We used a machine-learned model to estimate what the named method would give for every value below; these are not calculations or measurements. Some random noise has been added.

As for B occupying one Si site at the Mo8P5 (relaxed from COD 1527600)/Si(111) interface (remark: an idealized interface), the segregation energy (final minus initial energy as the dopant leaves the semiconductor interior for the best interface site) with ML-predicted r2SCAN comes out at about -0.42 eV.
In the case of an interface holding an amount of Si equivalent to 3/4 ML between Cu(111) and B-ended aluminium diboride-type TaB2(0001) (remark: not checked against measurements), the work of separation (relaxed, with the impurity staying on whichever surface gives the lower energy) from ML-predicted r2SCAN is 1.63 J/m².
This section concerns the Sn(100)/Mo2B(101) (CuAl2 structure) junction incorporating N impurities at 1.1e15 cm⁻² (remark: not checked against measurements), whose relaxed separation work (lower of the values for leaving the impurity on the film or on the substrate) in ML-predicted r2SCAN is 0.75 J/m2.
With ML-predicted HSE06, the pair binding energy for Te occupying one O site and S on the O sublattice on neighbouring sites in SiO2 (P3221) (remark: all defects neutral) is -0.6 eV.
The predicted binding energy (neutral pair relative to its separate neutral parts, positive if bound) for the 1NN complex of the As_S substitutional defect with O on the S sublattice in monolayer MoS2, using ML-predicted HSE06, is 0.0 eV.
